Estimated by a model fitted to DFT

[ML-r2SCAN+rVV10] cubic SrCl2(110) with a HfO2(010) (Pbca) overlayer: work of separation = 0.9 J m-2
[ML-r2SCAN+rVV10] Pnma HfSi(110) on Fm-3m ThN(100): work of separation = 1.8 J m-2
[ML-r2SCAN+rVV10] tetragonal MnF2(110) with a hexagonal InGaO3(10-12) overlayer: work of separation = 1.3 J m-2
[ML-r2SCAN+rVV10] tetragonal InGaSb2(112) [zincblende (110)] with an orthorhombic NbB(001) overlayer (remark: this method failed a lab check: work of separation): work of separation = 2 J m-2
[ML-r2SCAN+rVV10] cubic YSb(100) with a hexagonal NdGa2(10-12) overlayer: work of separation = 1.5 J m-2
[ML-r2SCAN+rVV10] orthorhombic GdAlO3(100) with a monoclinic InTaO4(110) overlayer: work of separation = 2.5 J m-2
[ML-r2SCAN+rVV10] α2-Ti3Al(10-10) with a fluorite-type PtIn2(111) overlayer: work of separation = 2.6 J m-2
[ML-r2SCAN+rVV10] L12 VIr3(110) with a B2 VTc(110) overlayer: work of separation = 5.5 J m-2
[ML-r2SCAN+rVV10] orthorhombic IrGe(001) with a β′-TaRu(101) overlayer: work of separation = 4.1 J m-2
[ML-r2SCAN+rVV10] Cmcm ScGe2(021) on Pm-3m MgPd(111): work of separation = 2.9 J m-2
[ML-r2SCAN+rVV10] orthorhombic BaAg2(011) with a hexagonal Ti(0001) overlayer: work of separation = 2 J m-2
[ML-r2SCAN+rVV10] tetragonal AlInP2(112) [zincblende (110)] with an antifluorite Mg2Si(110) overlayer: work of separation = 1.1 J m-2
[ML-r2SCAN+rVV10] cubic RuAl(110) with a tetragonal CrO2(110) overlayer: work of separation = 2.5 J m-2
[ML-r2SCAN+rVV10] rhombohedral MoS2(0001) with a cubic NbC(100) overlayer (remark: this method failed a lab check: work of separation): work of separation = 0.7 J m-2
[ML-r2SCAN+rVV10] Pm-3m Sc3InN(111) on R-3m YOF(0001) (remark: this method failed a lab check: work of separation): work of separation = 1.4 J m-2
[ML-r2SCAN+rVV10] rhombohedral MgTiO3(01-12) with a cubic LaMg(110) overlayer (remark: this method failed a lab check: work of separation): work of separation = 1.6 J m-2
[ML-r2SCAN+rVV10] trigonal Rb2PtC2(10-10) with an orthorhombic Ru5Si3(010) overlayer (remark: this method failed a lab check: work of separation): work of separation = 0.7 J m-2
[ML-r2SCAN+rVV10] bcc Na(100) with a monoclinic Co2Al9(001) overlayer: work of separation = 1.1 J m-2
[ML-r2SCAN+rVV10] P4/mmm Ba2Nb5O9(001) on P4/mbm RbAlF4(001) (remark: this method failed a lab check: work of separation): work of separation = 0.3 J m-2
[ML-r2SCAN+rVV10] P4/mmm TiAl(101) on I4/mcm TiSb2(101): work of separation = 2.3 J m-2
[ML-r2SCAN+rVV10] interface between Hf(0001) and LiF(001) (remark: this method failed a lab check: a work of adhesion's change between two substrates): work of separation = 0.5 J m-2
[ML-r2SCAN+rVV10] cubic NaBr(100) with a trigonal Ta2C(01-11) overlayer (remark: this method failed a lab check: work of separation): work of separation = 0.5 J m-2
[ML-r2SCAN+rVV10] cubic SrS(100) with a cubic Mo3Ga(100) overlayer (remark: this method failed a lab check: work of separation): work of separation = 1.1 J m-2
[ML-r2SCAN+rVV10] Pm-3m ErMg(110) on P3121 IrGe4(10-11): work of separation = 2.7 J m-2
[ML-r2SCAN+rVV10] R-3m Ti8C5(01-12) on Im-3m Ta(100): work of separation = 3.3 J m-2
[ML-r2SCAN+rVV10] F-43m LuNiSb(110) on P21/m HfSe3(10-1): work of separation = 1.8 J m-2
[ML-r2SCAN+rVV10] post-perovskite CaPtO3(110) with a hexagonal Ti2AlC(0001) overlayer (remark: this method failed a lab check: work of separation): work of separation = 7.3 J m-2
[ML-r2SCAN+rVV10] kesterite Cu2ZnSnS4(001) with an orthorhombic Ir2Si(010) overlayer (remark: this method failed a lab check: work of separation): work of separation = 1.8 J m-2
[ML-r2SCAN+rVV10] fcc Cu(110) with a monoclinic Pd5B2(100) overlayer: work of separation = 2.9 J m-2
[ML-r2SCAN+rVV10] orthorhombic Ag3Sn(001) with an α2-Ti3Al(0001) overlayer: work of separation = 2.9 J m-2
[ML-r2SCAN+rVV10] triclinic Bi4O7(010) with a tetragonal Nb4O5(101) overlayer (remark: this method failed a lab check: work of separation): work of separation = 3.4 J m-2
[ML-r2SCAN+rVV10] tetragonal TaP(103) with a bcc W(110) overlayer: work of separation = 4.3 J m-2